Estimated by a model fitted to DFT

| formula | theory | work of separation [J/m2] |
|---|---|---|
| Fm-3m Rb2TeCl6(100) on I41/a CaZnF4(001) | estimated r2SCAN+rVV10 | 0.26 |
| HfO2(010) [Pbca]/ZrS3(001) junction | estimated r2SCAN+rVV10 | 0.29 |
| Y2BiO2(103)/Be(0001) junction | estimated r2SCAN+rVV10 | 1.45 |
| YN(100)/SrTiO3(100) junction | estimated r2SCAN+rVV10 | 1.43 |